Estimates for ideal, clean interfaces

With surrogate r2SCAN+rVV10, we obtain for YPt2(100) (Fd-3m) grown on Y3TaO7(010) (C2221) (remark: this method failed a lab check: work of separation) a work of separation of 2.8 J m-2.